Read every value below as a machine-learned estimate of what the stated method would give, not as a calculation or measurement. Some random noise has been added.

In the estimated r2SCAN+rVV10 description of cubic perovskite-type SrMoO3(110) covered first with 6.8 atoms/nm² of O and then with Pd(001) (remark: this method has passed no lab check, and failed one on pairs that react), the relaxed work of separation is about 0.9 J/m².
The estimated r2SCAN result for the minimum segregation energy (interface minus semiconductor interior, at the most favourable site) of Si occupying one Ge site at the Sc5Pb3 (relaxed from COD 2310215)/Ge(001) interface (remark: an idealized interface) is -0.1 eV.
At the estimated HSE06 level, the pairwise binding energy for Zn at a site normally held by W paired with Al substituting for W at nearest-neighbour distance in WS2 (P63/mmc) (remark: all defects neutral) is 0.57 eV.
Turning to SiGe containing an interstitial Ta atom and the H interstitial as nearest neighbours (remark: all defects neutral), the estimated HSE06 defect-defect binding energy amounts to about 1.3 eV.
The estimated HSE06 data give the binding energy (drop in energy from two distant neutral defects to one neutral pair) for one Au atom in an interstitial position next to one Pd atom in an interstitial position in silicon as 0.94 eV.
In the estimated r2SCAN description of Sb at a site normally held by Ge at the interface that Ge(001) forms with Ag (fcc) (remark: an idealized interface), the segregation energy per atom (most stable interface position minus a position inside the semiconductor) is -1.54 eV.
For a system consisting of P on the Ga sublattice as a nearest neighbour of the P-on-N substitution in wurtzite GaN (remark: all defects neutral), the estimated HSE06 pair binding energy is 1.08 eV.
Checked the estimated HSE06 neutral-interstitial binding energy for the complex formed when an interstitial Sc atom joins a vacancy decorated with four Mg on adjacent substitutional sites in silicon and got 2.55 eV.
The value we adopt for the estimated r2SCAN segregation energy (minimum dopant energy over interface sites minus its energy within the semiconductor) of B substituting for Si at the boundary between Si(001) and a film of amorphous Sn0.6Zn0.4O1.6 (remark: an idealized interface; a learned potential made the glass) is -0.39 eV.
For the relaxed work of adhesion for Mo-ended A15-type Mo3Si(001) coated with CoAl(110), with Cl at 0.42 monolayer coverage at the boundary (remark: not checked against measurements), the estimated r2SCAN value is 0.2 J/m².
For the 1NN complex of As substituting for O with the H-on-O substitution in Ga2O3 (C2/m) (remark: all defects neutral), the pair binding energy at the estimated HSE06 level of theory is about -0.4 eV.
